ML estimates for possibly hypothetical materials (not first-principles results).

ZrCl2 [P63/mmc], temperature: 300 by ML-r2SCAN+D4 → mean lattice thermal conductivity with one isotope of each element at 300 K by the Boltzmann equation in r2SCAN 31.4 W/(m K)
Ra4Sr8Sn3Ge6H6O33 [Pm] by ML-r2SCAN meta-GGA → mean electron effective mass 0.43 electron masses
Cs3RhO3 [P63/mcm] by ML-HSE06 hybrid DFT → formation energy -1.08 eV per atom
Fd-3m ZrW₂(111)/Fm-3m NaF(100) Schottky contact by ML-r2SCAN+rVV10 with HSE06 band edges (remark: this method failed a lab check) → electron barrier 2.09 eV